At the ML model of the study of a defect (r2SCAN+rVV10, against HSE06's band edges) level, H_i in HgSc2F6 [Fd-3m] (remark: further charges may be stable) shows a formation energy of the defect with the Fermi level at mid-gap, under growth conditions that favour it of 1.85 eV.
According to ML-r2SCAN with HSE06 band edges, Ge on As's site in FeSi4As4 [P1] (in the growth that favours it most) (remark: further charges may be stable) has a formation energy ΔE_f with the Fermi level at the center of the bandgap of 0.85 eV.
At the ML-r2SCAN+rVV10 with HSE06 band edges level, Ni_Gd in CsGdCdS3 [Cmcm] (at the allowed chemical potentials that minimize its formation energy) (remark: further charges may be stable) shows a formation energy ΔE_f with the Fermi level at the center of the bandgap of 1.02 eV.
According to ML-r2SCAN with HSE06 band edges, C_N in ScN (scandium nitride) [Fm-3m] (at the allowed chemical potentials that minimize its formation energy) (remark: further charges may be stable) has a formation energy ΔE_f with the Fermi level at the center of the bandgap of 0.99 eV.
At the ML model of the study of a defect (r2SCAN, against HSE06's band edges) level, Al_Ge in Ge3SiO8 [P32] (remark: further charges may be stable) shows a formation energy of the defect with the Fermi level at mid-gap, under growth conditions that favour it of 0.91 eV.
At the ML-r2SCAN with HSE06 band edges level, Ir_Ga in Ag2GaBSe4 [I-4] (at the allowed chemical potentials that minimize its formation energy) (remark: further charges may be stable) shows a formation energy ΔE_f with the Fermi level at the center of the bandgap of 1.87 eV.
At the ML-r2SCAN with HSE06 band edges level, Mg_Zn in MgZnCo4S8 [F-43m] (at the allowed chemical potentials that minimize its formation energy) (remark: further charges may be stable) shows a formation energy ΔE_f with the Fermi level at the center of the bandgap of 0.13 eV.
According to ML-r2SCAN with HSE06 band edges, Au_Si in Be2Si2As3P [C2] (at the allowed chemical potentials that minimize its formation energy) (remark: further charges may be stable) has a formation energy ΔE_f with the Fermi level at the center of the bandgap of 2.09 eV.